Surrogate-model predictions:

- rhombohedral Ba2NiPd [R3m]: ML-r²SCAN+rVV10 maximum plasma energy ħω_p 2.28 eV
- YPt5P [P4/mmm]: ML-r²SCAN maximum plasma energy ħω_p 3.59 eV
- Ta2Pd2Si3 [C2/m]: ML-r²SCAN maximum plasma energy ħω_p 3.37 eV
- Mg6Zn3Ga14Cu14F3 [P1]: ML-r²SCAN maximum plasma energy ħω_p 5.69 eV
- rhombohedral Dy2Fe3Ni [R-3m]: ML-r²SCAN maximum plasma energy ħω_p 3.43 eV
- monoclinic Er2Ru2B2Sb [C2/m]: ML-r²SCAN maximum plasma energy ħω_p 3.69 eV
- hexagonal La14Mg7Fe5Co2 [P6_3/mmc]: ML-r²SCAN maximum plasma energy ħω_p 1.55 eV
- Ba4Y3Cu12Si6Pt8 [R3m]: ML-r²SCAN maximum plasma energy ħω_p 3.78 eV
- orthorhombic CoPtSi [Pnma]: ML-r²SCAN maximum plasma energy ħω_p 3.50 eV
- YTaC2 [P4/mmm]: ML-r²SCAN maximum plasma energy ħω_p 3.77 eV
- hexagonal ZrOsSe [P-62m]: ML-r²SCAN maximum plasma energy ħω_p 4.42 eV
- monoclinic Sr4Mg2Zn6Au9 [Cm]: ML-r²SCAN maximum plasma energy ħω_p 4.89 eV